# Estimates from a network trained on simulations for materials that may not exist (not simulated directly)

Crystal	Space group	Method	Formation enthalpy [eV atom⁻¹]
V6Mo5As7Rh2O6	P-3m1	ML-r²SCAN	-1.13